a film of FeCo(110) on Ba2ZnO3(001) was studied in ML-r²SCAN+rVV10 with HSE06 band edges (remark: this method failed a lab check), where its n-type SBH equals 1.50 eV.
Within ML-r2SCAN, a PdIn contact on ZnO(000-1) is found to have an interface energy per unit area of 1.12 J/m².
Within ML-r²SCAN+rVV10, the W(110)/Y-terminated YB2(11−21) interface (remark: this method failed a lab check) is found to have an interface separation energy of 3.15 J/m².
Within ML-PBEsol, La4AgSnPd (P4/mmm, #123) is found to have an enthalpy of formation of -0.52 eV per atom.
Within ML-r²SCAN+rVV10, the (111) surface of Be4Cd6Ga10S5 (Cmmm) is found to have a work function Φ of 4.20 eV.
Within ML-DD-RSH-CAM, antisite germanium on the silicon sublattice in SiGeB2P2H15 (P21/c, #14) (remark: further charges may be stable) is found to have an ε(0/-) − E_v of 6.09 eV.
A neutral Fe vacancy in ScFe4As2 (P42/mnm) (Fe-rich) was studied in ML-r2SCAN, where its energy of formation equals 0.59 eV.
Within ML-r²SCAN+rVV10, Pm-3m AuZn(110) on Pcca BiGaO3(001) (remark: this method failed a lab check) is found to have a work of separation per unit area of 0.99 J/m².
Sr2Gd3Mn3Fe3O27 (Pnnm, #58) was studied in ML-r2SCAN (remark: without LO-TO splitting), where its highest Γ-point phonon frequency equals 1122 cm^-1.
RbPbIrCl6 (P-31c, #163) was studied in ML-r²SCAN+rVV10, where its hole effective mass m_h* equals 10.3 m0.
the Mo3Ga–a-Al2O3 interface was studied in ML-r2SCAN (remark: a learned potential made the glass; this method failed a lab check), where its effective gate work function φ_m,eff equals 4.07 eV.
A sodium-on-calcium substitution in SrCa2CdS4 (Cmmm, #65) was studied in an ML model of the study of a defect (r²SCAN, against HSE06's band edges, with one trapped carrier's self-interaction removed) (remark: further charges may be stable), where its defect formation energy for a midgap Fermi level, minimized over the allowed atomic chemical potentials equals -0.32 eV.
glassy Ge-In-Al-O (cation ratio Ge:In:Al = 49:31:20) was studied in ML-r2SCAN (remark: a learned potential made the glass), where its static dielectric constant equals 10.4.
Y6MnNi2Bi3B3 (I-42m) was studied in ML-r2SCAN, where its ħω_p equals 1.78 eV.
amorphous AlYO3 on InP was studied in ML-r²SCAN with hybrid band edges (remark: a learned potential made the glass; this method failed a lab check), where its ΔE_c (AlYO3 minus InP) equals 2.70 eV.
O vacancy in ScAlO3 (Pbca) was studied in ML-HSE06 (remark: further charges may be stable), where its ε(+/0) − E_v equals 3.93 eV.